# A fitted model's guesses for materials that may not exist (not first-principles results)

Q: What does ML-r2SCAN+rVV10 give for the SnRuCl6(0001) surface (#147)?
A: The valence band maximum below the vacuum level is 6.45 eV.

Task: estimate the ML-r2SCAN+rVV10 with HSE06 band edges result for F-43m AlP(110) on Cmcm MgTi2O5(001), fit 2.
Answer: valence band offset (AlP relative to MgTi2O5) 2.70 eV

Task: estimate the ML-r2SCAN meta-GGA result for the Zr4Mn2P(110) surface (#227).
Answer: ΔE_ads(OOH) at the r²SCAN level 1.22 eV

Q: What does ML-r2SCAN meta-GGA give for the (0001) surface of YCrBrNTe (P-3m1)?
A: The surface formation energy is 0.03 J/m^2.